We used a machine-learned model to estimate what the named method would give for every value below; these are not calculations or measurements. Some random noise has been added.

Estimated relaxed adhesion energy (work per area to split the interface, minimized over which surface keeps the impurity) for Rh(111) on WO3(010) (monoclinic tungsten trioxide structure) with C at an areal density of 11.7 nm^-2 where the two meet (remark: not checked against measurements) (ML-predicted r2SCAN): about 0.4 J/m².
The entry for Cu(111) on ZnTiO3(0001) (ilmenite structure) with 7.5 atoms/nm² of H between them (remark: this method failed a lab check: a work of adhesion's change between two substrates) records the ML-predicted r2SCAN+rVV10 separation energy per unit area (after relaxation, impurity kept on the side that minimizes the energy) as 0.9 J/m².
For reference, the ML-predicted HSE06 neutral-state binding energy for an interstitial Pd atom and Be on the Ge sublattice in adjacent positions in the germanium lattice is 1.22 eV.
With ML-predicted r2SCAN, the segregation energy (energy change on moving the dopant from inside the semiconductor to its most stable interface site) for P on a host lattice site at the interface of Sb on Si(001) (remark: an idealized interface) is -0.50 eV.
Modelling the first-neighbour pair formed by the N_i defect and an interstitial O atom in MgO with ML-predicted HSE06, one finds that the pair binding energy (energy of the isolated neutral defects minus that of the neutral pair) is 1.9 eV.
For interstitial O at the boundary between SiGe(001) and a film of amorphous Ti0.8Si0.2O2 (remark: an idealized interface; a learned potential made the glass), the segregation energy per dopant atom at the ML-predicted r2SCAN level of theory is about -1.30 eV.
Within the ML-predicted r2SCAN approximation, the interface segregation energy (lowest-energy interface site minus semiconductor bulk site) for the N interstitial sitting between the V3Si film and the SiGe(001) surface (remark: an idealized interface) takes the value about -2.8 eV.
With the ML-predicted HSE06 functional, the pair binding energy (energy of the isolated neutral defects minus that of the neutral pair) for the nearest-neighbour configuration of one P atom in place of a host As atom and one Bi atom in place of a host As atom in GaAs works out to 0.5 eV.
Checked the ML-predicted r2SCAN segregation energy (dopant energy at the best interface site minus that inside the semiconductor) for Sb at a site normally held by Si at an interface site in the ZrW2/Si(110) stack (remark: an idealized interface) and got about -0.91 eV.
This section concerns W(110) deposited over 1.1e15 Mg atoms per square centimetre on X2 oxyorthosilicate-type Y2SiO5(-111) (remark: not checked against measurements), whose relaxed separation work (lower of the values for leaving the impurity on the film or on the substrate) in ML-predicted r2SCAN is 1.11 J/m2.
At the ML-predicted r2SCAN+rVV10 level, the relaxed separation work for Sr(111)/N-ended ε-Fe2N-type Ta2N(-12-11) with H at 0.86 monolayer coverage between film and substrate (remark: this method has passed no lab check, and failed one on pairs that react) is 1.7 J/m2.
Question: For one Ta atom in an interstitial position and the Au interstitial in adjacent positions in the bulk hexagonal BN lattice (remark: all defects neutral), what is the pairwise binding energy in ML-predicted HSE06? Answer: about 2.4 eV.
Here the segregation energy for the Al-on-Ge substitution at the PtAl2/Ge(001) interface (remark: an idealized interface) is given by ML-predicted r2SCAN as -0.48 eV.
At the ML-predicted r2SCAN level, the relaxed work of separation (cost per unit area of detaching the film, with the impurity on the more favourable face) for Sb(0001) on MgTiO3(10-14) (ilmenite structure) with C at a dose of 4.0e14 cm^-2 where the two meet (remark: not checked against measurements) is about 0.0 J/m2.
The ML-predicted HSE06 functional places the neutral binding energy (referenced to the two isolated neutral defects, positive if pairing is favoured) for SiGe, ordered as zinc blende (the real alloy is random) with Cu substituting for Ge sitting right next to the Ag_i defect at 1.7 eV.
ML-predicted r2SCAN | one Cl atom in an interstitial position at the Si(001) face beneath a layer of Zr5Ge3 (remark: an idealized interface) | segregation energy | -4.1 eV
The ML-predicted r2SCAN+rVV10 number for the relaxed separation energy per unit area of the W(110)/rock salt-type NbN(110) junction incorporating O at a coverage of 2/3 ML (remark: this method has passed no lab check, and failed one on pairs that react) is 1.4 J/m2.
